formula	symmetry	system	theory	remark	result
Cd3NiSe4	P-43m	Se on Cd's site, in the growth that favours it most	ML-r2SCAN+rVV10 with HSE06 band edges	further charges may be stable	energy of defect formation with the Fermi level at the gap centre 1.39 eV
AgInP2Se6	P-31c, trigonal	N atom occupying a Se lattice site, in the growth environment that most promotes this defect	ML-r2SCAN+rVV10 with HSE06 band edges	further charges may be stable	energy of defect formation with the Fermi level at the gap centre 2.33 eV
Zn2BrCl3	P42/mnm	Li on Zn's site, in the growth that favours it most	ML-r2SCAN+rVV10 with HSE06 band edges	further charges may be stable	energy of defect formation with the Fermi level at the gap centre 0.22 eV
Ba5SeO4	I-43m, cubic	O on the Se site, in the growth environment that most promotes this defect	ML-r2SCAN+rVV10 with HSE06 band edges	further charges may be stable	energy of defect formation with the Fermi level at the gap centre 0.47 eV
TlCu3S2	P21/c, monoclinic	P atom occupying a S lattice site	an ML model of the study of a defect (r2SCAN, against HSE06's band edges)	further charges may be stable	defect formation energy at mid-gap under the most favorable growth conditions 0.62 eV
Cu2Al2TeO3	C2	interstitial N	an ML model of the study of a defect (r2SCAN, against HSE06's band edges)	further charges may be stable	defect formation energy at mid-gap under the most favorable growth conditions 3.67 eV
NASICON-type SrZr4(PO4)6	-	Br atom occupying an O lattice site, in the growth environment that most promotes this defect	ML-r2SCAN with HSE06 band edges	further charges may be stable	energy of defect formation with the Fermi level at the gap centre 1.44 eV
Ba4Sb2O	I4/mmm, tetragonal	native O interstitial, in the growth environment that most promotes this defect	ML-r2SCAN+rVV10 with HSE06 band edges	further charges may be stable	energy of defect formation with the Fermi level at the gap centre 1.03 eV
SrCa2P2	P-3m1, trigonal	Se atom occupying a P lattice site, in the growth environment that most promotes this defect	ML-r2SCAN+rVV10 with HSE06 band edges	further charges may be stable	energy of defect formation with the Fermi level at the gap centre -0.07 eV
ordered Mg0.25Zn0.75S	I-42m, tetragonal	Al atom occupying a Mg lattice site, in the growth environment that most promotes this defect	ML-r2SCAN with HSE06 band edges	further charges may be stable	energy of defect formation with the Fermi level at the gap centre -0.51 eV
LaPSe	Pnma, orthorhombic	Ga atom occupying a Se lattice site, in the growth environment that most promotes this defect	ML-r2SCAN with HSE06 band edges	further charges may be stable	energy of defect formation with the Fermi level at the gap centre 2.21 eV
monoclinic rubidium molybdate	-	I atom occupying an O lattice site, in the growth environment that most promotes this defect	ML-r2SCAN with HSE06 band edges	further charges may be stable	energy of defect formation with the Fermi level at the gap centre 1.81 eV
α-zirconium tungstate	-	Nb atom occupying a Zr lattice site	an ML model of the study of a defect (r2SCAN, against HSE06's band edges, with one trapped carrier's self-interaction removed)	further charges may be stable	defect formation energy at mid-gap under the most favorable growth conditions 0.24 eV
Bi3InO6	R-3	interstitial Na	an ML model of the study of a defect (r2SCAN, against HSE06's band edges)	further charges may be stable	defect formation energy at mid-gap under the most favorable growth conditions 0.99 eV
DyBi2O4I	P4/mmm, tetragonal	C atom occupying an O lattice site, in the growth environment that most promotes this defect	ML-r2SCAN with HSE06 band edges	further charges may be stable	energy of defect formation with the Fermi level at the gap centre 4.89 eV
Ba2CaO4	P1, triclinic	interstitial H, in the growth environment that most promotes this defect	ML-r2SCAN with HSE06 band edges	further charges may be stable	energy of defect formation with the Fermi level at the gap centre 0.37 eV